These calculated values have been blurred a little, so none is exact.

[approximate DFT-HSE06] The (−/2−) defect level below the bottom of the conduction band for F incorporated on the O sublattice adjacent to an Al vacancy defect in α-aluminum(III) oxide is 6.3 eV.
Next is Mg0.8125Zn0.1875Se/ZnTe0.3125Se0.6875, (001) orientation, at the in-plane lattice constant of InP, where approximate HSE06 with spin–orbit coupling puts the VBO (Zn0.1875Mg0.8125Se relative to ZnSe0.6875Te0.3125) at -1.2 eV.
Note that the approximate r2SCAN (VASP, relaxed, force limit: 0.01) energy change on segregation from the bulk for Al for Si in plane 2 (site 3, with 1 Ti and 4 Si as neighbours) at a contact of amorphous Ti0.62Si0.38 on Si, sample 1 is -0.88 eV.
The value we adopt for the approximate r2SCAN+rVV10 unrelaxed work of separation W_sep of antimonene monolayer in contact with Pd(111) is about 2.48 J/m2.
System: diffusion of interstitial B in monoclinic ordered Hf0.5Zr0.5O2 (Pc, No. 7, ordered ferroelectric, -1 charge state); functional: approximate DFT-r2SCAN; activation barrier for migration along the (0 1 0) plane (upper bound): 2.23 eV.
The table lists the approximate DFT-HSE06 association energy (neutral pair from neutral constituents, positive = bound) for Mg incorporated on the Hf sublattice adjacent to Sc incorporated on the Hf sublattice in monoclinic hafnium(IV) oxide as 1.3 eV.
Property: metastable (+/0) defect level below the bottom of the conduction band; system: interstitial H next to interstitial H in monoclinic ZrO2 (P21/c); approximate DFT-HSE06 value: about 2.9 eV.
Checked the approximate DFT-HSE06 three-dimensional migration energy for diffusion of interstitial Al in cubic BAs (boron monoarsenide) (F-43m, No. 216, zinc-blende, +1 charge state) (remark: In r2SCAN a form with the displaced host atom further from the guest, or the host further rearranged, lies up to 0.7 eV below the lowest compact form) and got 0.53 eV.
For As on N's site next to a vacancy of Ga in wurtzite GaN (P63mc) (remark: As_N–v_Ga can rearrange into a lower defect), approximate DFT-HSE06 gives the association energy (As_N⁰ + v_Ga³⁻ ⇌ (As_N-v_Ga)³⁻, positive = bound) as about 1.87 eV.
With the approximate DFT-HSE06 functional, the association energy (neutral pair from neutral constituents, positive = bound) for Se on a lattice site adjacent to H in an interstitial position in Si (elemental silicon) works out to 1.8 eV.
Result for a vacancy of N next to interstitial H in h-BN (P63/mmc), approximate DFT-HSE06 level, association energy (neutral pair from neutral constituents, positive = bound): about 4.29 eV.
For the HfS3/GaS vdW heterojunction, approximate r2SCAN+rVV10 with HSE06 band edges gives the CBO (HfS3 relative to GaS) as about -0.90 eV.
We report the approximate DFT-r2SCAN GB segregation free energy for molybdenum containing dissolved arsenic at 700 kelvin as about -1.13 eV.
The approximate DFT-r2SCAN number for the Eb(sol–vac) (attraction positive) of diffusion of the Ga_Ir-v_Ir complex in Ir (iridium) is 0.14 eV.
The EF − Ev at the interface obtained with approximate r2SCAN with HSE06 band edges for LaIr2 on GaN(0001) (remark: this method failed its lab check) is 2.97 eV.
